Surrogate-model predictions

Q: What does surrogate HSE06 give for the Re_Si-Cu_i complex in α-quartz SiO2 (remark: shallow levels aren't counted)?
A: The +3/+2 level, VBM-referenced is 1.12 eV.

Q: What does estimated HSE06 give for one Ta atom in place of a host Ga atom directly beside a vacancy on the In sublattice in crystalline InGaZnO4, with Ga and Zn ordered in rows (remark: shallow levels aren't counted)?
A: The ε(0/-1) referenced to the valence band edge is 1.04 eV.

Task: estimate the ML-predicted HSE06 result for the H interstitial adjacent to Mn at a site normally held by Hf in polar orthorhombic HfO2 (space group Pca21) (remark: shallow levels aren't counted).
Answer: 0/-1 thermodynamic level (from VBM) 2.84 eV

Q: What does estimated HSE06 give for a complex of Na at a Ga site and a H_i interstitial in wurtzite GaN (remark: shallow levels aren't counted)?
A: The transition level above valence band (+1/0) is 0.19 eV.

Task: estimate the estimated HSE06 result for Pd at a site normally held by Si next to Sn on the C sublattice in 4H-SiC (space group P63mc) (remark: shallow levels aren't counted).
Answer: (+2/+1) level measured from the valence band maximum 0.29 eV

Q: What does ML-predicted HSE06 give for Li on Al's site next to interstitial Be in wurtzite AlN (remark: shallow levels aren't counted)?
A: The transition level above valence band (+1/0) is 0.72 eV.

Task: estimate the ML-estimated HSE06 result for the 1NN complex of substitutional F on the O site with a single Sr atom replacing Si in hafnon (HfSiO4) (remark: shallow levels aren't counted).
Answer: ε(+3/+2) − E_V 0.16 eV

Q: What does ML-estimated HSE06 give for the Ga_Mo-Na_Mo pair in bulk 2H-MoS2 (remark: shallow levels aren't counted)?
A: The E(0/-1) − E_VBM is 0.01 eV.

Q: What does ML-HSE06 give for silver substituting for silicon next to boron on the silicon site in β-Si3N4 (remark: shallow levels aren't counted)?
A: The -1/-2 level, VBM-referenced is 1.68 eV.

Q: What does estimated HSE06 give for the nearest-neighbour configuration of Zr substituting for B and the Si-on-B substitution in bulk hexagonal BN (remark: shallow levels aren't counted)?
A: The location of ε(0/-1) above the valence band edge is 4.34 eV.

Q: What does ML-estimated HSE06 give for In in place of one Ca atom paired with a Mn interstitial in CaF2 (space group Fm-3m) (remark: shallow levels aren't counted)?
A: The transition level above valence band (+2/+1) is 5.65 eV.

Q: What does estimated HSE06 give for substitutional Cu on the Ge sublattice paired with a Mg atom occupying a Ge site in rutile GeO2 (remark: shallow levels aren't counted)?
A: The -4/-5 charge-state transition energy above the VBM is 3.26 eV.